PtGe2 contact on InGaP2 (110)
functional: ML-r²SCAN with HSE06 band edges
remark: this method failed a lab check
electron injection barrier: 1.03 eV

amorphous 89Ga2O3·11Sc2O3
functional: ML-DFT (r2SCAN)
remark: a learned potential made the glass
predicted band gap including tail states: 3.26 eV

rhombohedral VCrFe2O6 (No. 146)
functional: ML-r²SCAN+U
formation energy per atom: -2.08 eV per atom

YAl3Ge2 (P6/mmm)
functional: ML-DFT (r2SCAN)
predicted bandgap: 0.00 eV